formula	symmetry	case	theory	remark	transition level above valence band (0/-1) [eV]
ZnInGaO4 (indium gallium zinc oxide)	Cmcm, #63	Li dopant on a Zn site	ML-r²SCAN with HSE06 band edges	further charges may be stable	1.2
LiZn(NO2)3	R3, #146	Zn on the Li site	ML-r²SCAN with HSE06 band edges	further charges may be stable	3.8
InP (indium(III) phosphide)	P6_3mc, #186	In-site vacancy	ML-r²SCAN with HSE06 band edges	further charges may be stable	0.9
Ti2Tl3P3O13	P-1, #2	Zn dopant on a Tl site	ML-r²SCAN+rVV10 with HSE06 band edges	further charges may be stable	3.5
P (phosphorus)	Cmce, #64	Cu at a substitutional site	ML-hybrid DFT (HSE06)	further charges may be stable	0.1
NaCuMg28Al2O32	Cmmm, #65	Li dopant on a Cu site	ML-DD-RSH-CAM	further charges may be stable	4.2
ZrSe3	P21/m	N on Se's site	ML-DD-RSH-CAM	further charges may be stable	0.5
ZrO2	P21/c	V on Zr's site	ML-r²SCAN with HSE06 band edges	further charges may be stable	2.8
Ga2AlSe2S2	Pnnm, #58	Ga-site vacancy	ML-r²SCAN with HSE06 band edges	further charges may be stable	0.8
fischesserite (Ag3AuSe2)	-	As dopant on a Se site	ML-r²SCAN with HSE06 band edges	further charges may be stable	0.1
NbS4	C2/c, #15	N dopant on a S site	ML-r²SCAN+rVV10 with HSE06 band edges	further charges may be stable	0.9
CdGa4As4S	R3m, #160	Si dopant on an As site	ML-hybrid DFT (HSE06)	further charges may be stable	0.1
WO2 (tungsten dioxide)	P6_3/mmc, #194	W-site vacancy	ML-hybrid DFT (HSE06)	further charges may be stable	0.6
ZnWO3F2	Cmcm, #63	C dopant on an O site	ML-r²SCAN with HSE06 band edges	further charges may be stable	3.3
K6Sc3AlCu3P7	P-4m2, #115	K self-interstitial	ML-r²SCAN+rVV10 with HSE06 band edges	further charges may be stable	1.6
Mg2Ca3SeS4	I-4m2, #119	F dopant on a Se site	ML-hybrid DFT (HSE06)	further charges may be stable	3.4
ordered GeTe0.75S0.25	P2_12_12, #18	Ge-site vacancy	ML-hybrid DFT (HSE06)	further charges may be stable	0.0
BeAl2SnP4	I-4, #82	Al-site vacancy	ML-hybrid DFT (HSE06)	further charges may be stable	1.3
ordered GaAs0.5P0.5	R3m, #160	Mo dopant on a Ga site	ML-hybrid DFT (HSE06)	further charges may be stable	1.4
Ca2ThSi8O20	I422, #97	Cu dopant on a Ca site	ML-r²SCAN with HSE06 band edges	further charges may be stable	4.4
Al7GaNi8Se7SN8	Pmc21	N on Se's site	ML-hybrid DFT (HSE06)	further charges may be stable	0.3
KCuS	Pnma	Ir on S's site	ML-hybrid DFT (HSE06)	further charges may be stable	2.0
Ti5O(AsO4)6	R-3, #148	Cl dopant on an O site	ML-r²SCAN with HSE06 band edges	further charges may be stable	4.1
BaAl2ZrO6	P2_1, #4	Cl dopant on an O site	ML-r²SCAN with HSE06 band edges	further charges may be stable	5.5